Estimates from a network trained on simulations

[ML-DFT-r2SCAN] Pb₂SnSe₄ (space group Ama2, orthorhombic): r2SCAN electronic dielectric constant = 9.5
[ML-DFT-r2SCAN] LiBeBS₃ (space group P2₁/c, monoclinic), (010) surface plane: surface energy per unit area = 0.25 J m-2
[ML-r2SCAN and r2SCAN+rVV10] CaPdS₂ (space group Pm, monoclinic): ε_s = 16.8
[ML-r2SCAN+rVV10 with HSE06 band edges] BaMg₂P₂(0001) on a NdRhO₃(100) substrate (remark: 4f levels left out): valence band step from NdRhO₃ to BaMg₂P₂ = 0.45 eV